Machine-learning estimates, not calculations

Formula; Space group; Case; Functional; Binding energy when E_F lies at mid-gap [eV]
monoclinic HfO2; P21/c; Be atom occupying a Hf site next to an extra, interstitial N atom; ML-estimated HSE06; 1.63